Rough figures, taken from calculations and perturbed at random

compound & case & theory & remark & transition level below conduction band (0/-2) [eV] \\
\hline
w-AlN & oxygen–hydrogen defect pair (O_N–H_i) & approximate HSE06 & at or just beyond a band edge in HSE06 & -0.34 \\